Estimates for ideal, clean interfaces

ML-predicted r2SCAN+rVV10 gives a LaCd(100)/Al4C3(0001) stack (remark: this method failed a lab check: work of separation) a work of separation of 1.41 J/m2. ML-predicted r2SCAN+rVV10 predicts that a Nb3B4(101)/Zr2Si(101) stack has a work of separation of 3.66 J/m2.